ML-r2SCAN+rVV10 predicts that CuNb2Te4 (P21/m) has a plasma frequency of 2.02 eV.

ML-r2SCAN predicts that PtAg2Zn5 (I4/mmm) has a plasma frequency of 7.64 eV.